Surrogate-model predictions (not calculations):

## film of ZnF$_2$(100) on V$_2$C(110)
ML-r²SCAN+rVV10 results
remark: this method failed a lab check
W$_{sep}$: 2.8 J m-2

## film of Dy$_2$O$_2$Te(103) on BiOI(001)
ML-r²SCAN+rVV10 results
remark: this method failed a lab check
W$_{sep}$: 0.4 J m-2

## film of GaAs(110) on WB(001)
ML-r²SCAN+rVV10 results
remark: this method failed a lab check
W$_{sep}$: 1.6 J m-2

## film of TiTc(110) on YB$_{12}$(111)
ML-r²SCAN+rVV10 results
remark: this method failed a lab check
W$_{sep}$: 6.3 J m-2

## P42/nmc HfO2(001) on P4/nmm SrTiN2(001)
ML-r²SCAN+rVV10 results
remark: this method failed a lab check
W$_{sep}$: 0.8 J m-2

## film of Mg$_3$Sb$_2$(0001) on Nb$_2$Se(100)
ML-r²SCAN+rVV10 results
remark: this method failed a lab check
W$_{sep}$: 1.1 J m-2

## film of Y$_2$C(10$\bar{1}$4) on CoSi$_2$(111)
ML-r²SCAN+rVV10 results
remark: this method failed a lab check
W$_{sep}$: 2.9 J m-2

## film of SrO(100) on Ta$_2$Se$_3$(10$\bar{1}$)
ML-r²SCAN+rVV10 results
remark: this method failed a lab check
W$_{sep}$: 0.4 J m-2

## Pnma CaZrO3(010) on F-43m InSb(110)
ML-r²SCAN+rVV10 results
remark: this method failed a lab check
W$_{sep}$: 0.6 J m-2

## film of NaInS$_2$(10$\bar{1}$4) on LaCuO$_2$(01$\bar{1}$2)
ML-r²SCAN+rVV10 results
remark: this method failed a lab check
W$_{sep}$: 0.7 J m-2

## film of CoGa$_3$(100) on Cr(111)
ML-r²SCAN+rVV10 results
remark: this method failed a lab check
W$_{sep}$: 3.8 J m-2

## Fm-3m Co2MnGe(100) on I-42d CuInSe2(110)
ML-r²SCAN+rVV10 results
remark: this method failed a lab check
W$_{sep}$: 2.1 J m-2